Machine-learning estimates, not calculations

Task: estimate the ML-r²SCAN+rVV10 result for the monoclinic Pt6Si5(001)/cubic Ge(111) interface (remark: this method failed a lab check: work of separation).
Answer: work of separation 2.4 J/m²

Q: What does ML-r²SCAN+rVV10 give for the TiSi2(010) [Cmcm]/tetragonal TaP(103) interface?
A: The work of separation is 2.9 J/m².